Machine-learning estimates, not calculations

CuPd(110) on TaN(10−10) (tungsten carbide structure) | ML-r2SCAN+rVV10 (remark: this method has passed no lab check, and failed one on pairs that react) | work of separation 2.13 J/m²
rock-salt GdSb(100)/CsCl-type TbZn(111) interface | ML-r2SCAN+rVV10 | work of separation 2.07 J/m²
triclinic HfZrO4(001) [baddeleyite (001)]/cubic LiCl(100) interface | ML-r2SCAN+rVV10 | work of separation 1.14 J/m²
tetragonal SnO2(101)/rhombohedral AlF3(0001) interface | ML-r2SCAN+rVV10 | work of separation 1.53 J/m²
ε-Cu15Si4(110)/rhombohedral Bi(01-12) interface | ML-r2SCAN+rVV10 | work of separation 1.63 J/m²
monoclinic Pt6Si5(001)/tetragonal FePt(101) interface | ML-r2SCAN+rVV10 | work of separation 3.81 J/m²
ZrSi2-type HfGe2(010)/tetragonal MgF2(100) interface | ML-r2SCAN+rVV10 (remark: this method failed a lab check: work of separation) | work of separation 0.79 J/m²
rhombohedral InSe(0001)/trigonal SnS2(0001) interface | ML-r2SCAN+rVV10 | work of separation 0.2 J/m²
B2 PrMg(100)/rhombohedral Ti8C5(01-12) interface | ML-r2SCAN+rVV10 | work of separation 1.9 J/m²
CsCl-type SmRh(100)/orthorhombic PdGe(111) interface | ML-r2SCAN+rVV10 | work of separation 3.56 J/m²
orthorhombic PtGe2(010)/tetragonal CsAgO(110) interface | ML-r2SCAN+rVV10 (remark: this method failed a lab check: work of separation) | work of separation 0.54 J/m²
cubic BaMoO3(111)/fcc Al(100) interface | ML-r2SCAN+rVV10 | work of separation 2.65 J/m²
cubic V3Si(110)/fcc Pd(100) interface | ML-r2SCAN+rVV10 | work of separation 4.96 J/m²
interface between Y(0001) and N-ended MoN(11−20) (δ-MoN type) | ML-r2SCAN+rVV10 (remark: this method has passed no lab check, and failed one on pairs that react) | work of separation 3.65 J/m²
hexagonal AuSn(10-11)/rock-salt ThSe(100) interface | ML-r2SCAN+rVV10 | work of separation 1.49 J/m²
C40 TaGe2(0001)/trigonal Ag2BaS2(0001) interface | ML-r2SCAN+rVV10 (remark: this method failed a lab check: work of separation) | work of separation 1.2 J/m²
cubic LuPd(100)/fcc Ni(110) interface | ML-r2SCAN+rVV10 | work of separation 4.3 J/m²
P63/mmc VP(10-10) on C2/m Ni3Sn4(001) | ML-r2SCAN+rVV10 | work of separation 1.79 J/m²
cubic SrHg(110)/trigonal TiTe2(0001) interface | ML-r2SCAN+rVV10 | work of separation 1.17 J/m²
interface between Fe(110) and TaN-ended Ta2N(−12−11) (ε-Fe2N type) | ML-r2SCAN+rVV10 (remark: this method has passed no lab check, and failed one on pairs that react) | work of separation 4.18 J/m²
Im-3m Ta(110) on P6/mmm YSi2(11-20) | ML-r2SCAN+rVV10 | work of separation 3.35 J/m²
body-centered tetragonal In(110)/hexagonal Ru(0001) interface | ML-r2SCAN+rVV10 | work of separation 2.87 J/m²
interface between Cr(110) and C-ended Ti3AlC(001) (antiperovskite type) | ML-r2SCAN+rVV10 (remark: this method has passed no lab check, and failed one on pairs that react) | work of separation 3.64 J/m²
orthorhombic Ag2SO4(011)/perovskite NdRhO3(001) interface | ML-r2SCAN+rVV10 | work of separation 1.33 J/m²